Estimates for ideal, clean interfaces

Within ML-predicted r2SCAN+rVV10, Im-3m Mo(100) on Pm-3m ScPd3(110) is found to have a work per unit area to separate the interface into two free surfaces of 4.1 J m-2.
Cmcm ScGe2(010) on Fm-3m CeO2(110) was studied in ML-predicted r2SCAN+rVV10 (remark: this method failed a lab check: work of separation), where its work per unit area to separate the interface into two free surfaces equals 2.8 J m-2.
Within ML-predicted r2SCAN+rVV10, Pm-3m TiRe(100) on Fd-3m NdMg2(100) is found to have a work per unit area to separate the interface into two free surfaces of 3.6 J m-2.
Within ML-predicted r2SCAN+rVV10, rhombohedral Bi(01-12) grown on orthorhombic SrH₂(100) (remark: this method failed a lab check: work of separation) is found to have a work per unit area to separate the interface into two free surfaces of 0.6 J m-2.
cubic LaPt₂(110) grown on monoclinic Hf₂Te(001) was studied in ML-predicted r2SCAN+rVV10, where its work per unit area to separate the interface into two free surfaces equals 1.9 J m-2.
I4/mmm NbGa3(101) on C2/m TaSb2(10-1) was studied in ML-predicted r2SCAN+rVV10, where its work per unit area to separate the interface into two free surfaces equals 2.4 J m-2.
Within ML-predicted r2SCAN+rVV10, tetragonal Th₂N₂Te(103) grown on cubic CsBr(110) is found to have a work per unit area to separate the interface into two free surfaces of 0.3 J m-2.
Within ML-predicted r2SCAN+rVV10, fcc Au(100) grown on tetragonal Hf₂Ge(112) is found to have a work per unit area to separate the interface into two free surfaces of 3.9 J m-2.
orthorhombic Fe₃Al₂Si₄(010) grown on trigonal AlPO₄(10-10) was studied in ML-predicted r2SCAN+rVV10 (remark: this method failed a lab check: work of separation), where its work per unit area to separate the interface into two free surfaces equals 1 J m-2.
orthorhombic Ru₂Si(001) grown on C15 ZrW₂(110) was studied in ML-predicted r2SCAN+rVV10, where its work per unit area to separate the interface into two free surfaces equals 5.7 J m-2.
Within ML-predicted r2SCAN+rVV10, rhombohedral RbNdO₂(10-14) grown on hexagonal CdSe(11-20) is found to have a work per unit area to separate the interface into two free surfaces of 0.6 J m-2.
Within ML-predicted r2SCAN+rVV10, bcc Cs(110) grown on η′-Cu₆Sn₅(001) is found to have a work per unit area to separate the interface into two free surfaces of 1 J m-2.
hexagonal Ru(0001) grown on hexagonal PbI₂(0001) [4H polytype] was studied in ML-predicted r2SCAN+rVV10 (remark: this method failed a lab check: work of separation), where its work per unit area to separate the interface into two free surfaces equals 0.6 J m-2.
Within ML-predicted r2SCAN+rVV10, Fm-3m Ir2P(111) on Fd-3m Ag2MoO4(111) (remark: this method failed a lab check: work of separation) is found to have a work per unit area to separate the interface into two free surfaces of 1.2 J m-2.
Within ML-predicted r2SCAN+rVV10, fcc Pb(100) grown on rhombohedral BaSnF₆(11-20) (remark: this method failed a lab check: work of separation) is found to have a work per unit area to separate the interface into two free surfaces of 0.3 J m-2.
P63/mcm Y5Si3(10-10) on P4/mmm SrNb4O6(001) was studied in ML-predicted r2SCAN+rVV10, where its work per unit area to separate the interface into two free surfaces equals 2 J m-2.
tetragonal TiAl(001) grown on pyrochlore La₂Sn₂O₇(100) was studied in ML-predicted r2SCAN+rVV10 (remark: this method failed a lab check: work of separation), where its work per unit area to separate the interface into two free surfaces equals 2.5 J m-2.
Im-3m Ir3Ge7(110) on F-43m InAs(110) was studied in ML-predicted r2SCAN+rVV10 (remark: this method failed a lab check: work of separation), where its work per unit area to separate the interface into two free surfaces equals 1.5 J m-2.
rhombohedral Bi(0001) grown on orthorhombic Sr₂PdO₃(001) was studied in ML-predicted r2SCAN+rVV10 (remark: this method failed a lab check: work of separation), where its work per unit area to separate the interface into two free surfaces equals 0.4 J m-2.
Within ML-predicted r2SCAN+rVV10, Pnnm Pd2B(101) on P63mc AlN(11-20) (remark: this method failed a lab check: work of separation) is found to have a work per unit area to separate the interface into two free surfaces of 1.9 J m-2.
trigonal BaZnO₂(01-12) grown on cubic ZnGa₂O₄(100) was studied in ML-predicted r2SCAN+rVV10, where its work per unit area to separate the interface into two free surfaces equals 2.2 J m-2.
Within ML-predicted r2SCAN+rVV10, hexagonal Zn(0001) grown on fcc Ag(100) is found to have a work per unit area to separate the interface into two free surfaces of 1.8 J m-2.
Within ML-predicted r2SCAN+rVV10, Pm-3m SrHg(100) on C2/c Y2MoO6(100) (remark: this method failed a lab check: work of separation) is found to have a work per unit area to separate the interface into two free surfaces of 2.2 J m-2.
D03 Fe₃Al(100) grown on cubic La(100) was studied in ML-predicted r2SCAN+rVV10, where its work per unit area to separate the interface into two free surfaces equals 2.8 J m-2.